| Compound | Space group | System | Theory | Remark | Result |
|---|---|---|---|---|---|
| MoSi2(110)/1L-ZrS3 | - | - | ML-r²SCAN+rVV10 with HSE06 band edges | this method failed a lab check | electron barrier 0.10 eV |
| BiCuMn | #129 | manganese vacancy diffusion, path: the easiest | ML-r²SCAN on a learned potential's paths | - | migration barrier 0.74 eV |
| Ga in Ag at 400 K | - | - | ML-DFT (r2SCAN) | - | free energy of segregation to grain boundaries -0.18 eV |
| a-SiHfAlOx (Si:Hf:Al = 56:26:18) | - | - | ML-r²SCAN+rVV10 | a learned potential made the glass | formation energy -3.17 eV/atom |